Approximate values: calculated results with some random noise added.

Here the Gibbs energy of GB segregation for Rh-doped Al at 900 K is given by approximate r2SCAN as -0.5 eV.
The predicted valence band lineup (Al0.1875Ga0.8125N measured from Al0.0625Ga0.9375N) for the Ga0.8125Al0.1875N–Ga0.9375Al0.0625N heterointerface, (0001) orientation, at the in-plane lattice constant of GaN (remark: this method failed a lab check: barrier for holes), using approximate HSE06+SOC, is -0.4 eV.
For a Σ13(510) Mo grain boundary with C substituted at the tight site, we find the approximate r2SCAN (Ansatz, on a learned potential's structure, coarse mesh) per-defect segregation energy to be -1.4 eV.
According to approximate r2SCAN+rVV10 with HSE06 band edges, the valence band lineup (Ag2GeS3 measured from Pr2O2Te) for an orthorhombic Ag2GeS3(100)/tetragonal Pr2O2Te(101) junction (remark: 4f levels left out) equals about -1.10 eV.
Q: What is the approximate HSE06 3D migration barrier for Cu migration by the interstitial mechanism in ZnSe (F-43m, zinc-blende, charge +1)? A: 0.05 eV.
We consider a vacancy–tin defect pair (V_N–Sn_Ga) in α-GaN, for which the approximate HSE06 binding energy Eb (neutral pair from neutral constituents, positive = bound) is about 1.66 eV.
The approximate HSE06+SOC ΔE_seg (bulk reference) for the P-doped a-Ti0.50Si0.50/Si contact (sample 1, dopant on Si site 9 in the film, coordination 6 Ti + 3 Si) is about -1.08 eV.
The entry for the In0.5Al0.5As-on-InP(001) heterointerface records the approximate r2SCAN valence band lineup (In0.5Al0.5As measured from InP) as about 0.1 eV.
For Ge on In's site next to interstitial F in bixbyite In2O3 (Ia-3) (remark: Ge_In–F_i can rearrange into a lower defect), approximate HSE06 gives the transition level ε(+/0) measured down from the CBM as about 2.05 eV.
Result for oxygen interstitial migration in cubic AlAs (F-43m, zinc-blende, charge state 0) (remark: The program warned of excitonic_instability at the lowest form or on the highest hop, so an electronic state may not be the lowest), approximate r2SCAN level, 3D migration barrier: about 1.22 eV.
The predicted 3D migration barrier for iron interstitial migration in cubic In2O3 (Ia-3, bixbyite, charge state +3, unpaired electrons: 5), using approximate r2SCAN, is about 1.1 eV.
Estimated conduction band lineup (GaAs0.5625P0.4375 measured from GaAs) for GaAs/GaAs0.5625P0.4375 on GaAs(110) (approximate HSE06+SOC): about 0.2 eV.
[approximate r2SCAN (VASP, relaxed, force limit: 0.01)] The ΔE_seg (bulk reference) for the P-for-Ge substitution at plane 3, site 4 (3 Ge + 1 Si coordination) in a-Ti0.50(Si,Ge)0.50-on-Si0.5Ge0.5 contact sample 4 is about -0.2 eV.
Modelling Y2O3(110) covered by Ni(111) (remark: this method failed a lab check: a work of adhesion's change between two substrates) with approximate r2SCAN+rVV10, one finds that the interfacial work of separation is about 1.1 J/m2.
